amorphous Ta0.6Sm0.4O2.1 on GaN was studied in ML-r²SCAN with hybrid band edges (remark: a learned potential made the glass; this method failed a lab check; 4f levels left out), where its ΔE<sub>c</sub> (barrier for electrons) equals 1.59 eV.
A neutral W vacancy in Zr3WS [Cmcm] (W-rich) was studied in ML-r2SCAN, where its formation energy equals 1.90 eV.